# A fitted model's guesses for real and hypothetical materials (not simulated directly)

1. NbTi4Pt [F-43m]: ML-r2SCAN ε″ (interband, 3 eV) 16.0
2. Tb2Ho4Al9Zn12 [P-6]: ML-r2SCAN ε″ (interband, 3 eV) 18.8
3. Sr3RhGa [P21/m]: ML-r2SCAN ε″ (interband, 3 eV) 7.16
4. Tm2Ag13B4Pt [P6/mmm]: ML-r2SCAN ε″ (interband, 3 eV) 7.15
5. CoBiSn [Pmn21]: ML-r2SCAN ε″ (interband, 3 eV) 23.0
6. Pd6GaSb [P4/mmm]: ML-r2SCAN ε″ (interband, 3 eV) 13.4
7. LaMg3Rh4 [P4/mmm]: ML-r2SCAN ε″ (interband, 3 eV) 11.1
8. La11In7Ni4Ir2 [P2/m]: ML-r2SCAN ε″ (interband, 3 eV) 12.4
9. Sc4Pt2Zn5 [P2/m]: ML-r2SCAN ε″ (interband, 3 eV) 9.2
10. Ni2Bi3 [R-3c]: ML-r2SCAN ε″ (interband, 3 eV) 15.7
11. Mo7CGa5 [Imm2]: ML-r2SCAN ε″ (interband, 3 eV) 19.3
12. GdYSi4Ag2Rh2 [P4/nmm]: ML-r2SCAN ε″ (interband, 3 eV) 12.1
13. Heusler HfAlCo2: ML-r2SCAN ε″ (interband, 3 eV) 16.1
14. RhNi6Ge [P4/mmm]: ML-r2SCAN ε″ (interband, 3 eV) 11.9
15. LaGaScIn [F-43m]: ML-r2SCAN ε″ (interband, 3 eV) 12.8
16. VPt2Al [I-4m2]: ML-r2SCAN ε″ (interband, 3 eV) 21.0
17. PdSAs2 [C2/m]: ML-r2SCAN ε″ (interband, 3 eV) 11.9
18. Sr2Al2Ga [P1]: ML-r2SCAN ε″ (interband, 3 eV) 11.9
19. V6CSb3 [R3]: ML-r2SCAN ε″ (interband, 3 eV) 16.2
20. Li2Cu3Al [P63/mmc]: ML-r2SCAN ε″ (interband, 3 eV) 5.84
21. Hg3C [P42/m]: ML-r2SCAN ε″ (interband, 3 eV) 12.8
22. LaPd2P2 [I4/mmm]: ML-r2SCAN ε″ (interband, 3 eV) 11.6
23. Zr2GaSn2 [C2/m]: ML-r2SCAN ε″ (interband, 3 eV) 18.7
24. Ba2RhIrIn4 [C2/m]: ML-r2SCAN ε″ (interband, 3 eV) 9.9